Surrogate-model predictions

Within surrogate HSE, scandium on the gallium site neighboring tellurium on the phosphorus site in 3C-gallium monophosphide is found to have a pairing energy (neutral defects, > 0 is attractive) of 0.07 eV.